Predictions of a model fitted to DFT for possibly hypothetical materials (not first-principles results):

| Formula | Symmetry | Functional | Remark | Result |
|---|---|---|---|---|
| monoclinic NbVO$_5$(001) surface | C2/c | ML-r²SCAN | - | E$_{vac}$ − E$_{VBM}$ 8.42 eV |
| tetragonal CoNb$_6$N$_4$(105) surface | I4/mmm | ML-r²SCAN | - | vacuum work function 3.48 eV |
| monoclinic K$_3$Nb$_2$S$_{11}$ | C2/c | ML-HSE06 with spin-orbit coupling where it matters, averaged at 300 K, over all directions | - | direction-averaged hole mass from HSE06 7.3 mₑ |
| ZnSeTe (12.5% Te)/Ge heterostructure on a (001) GaAs substrate | - | ML-HSE06 with spin–orbit coupling | this method failed a lab check | conduction-band edge of Ge above that of ZnSe$_{0.875}$Te$_{0.125}$ -0.10 eV |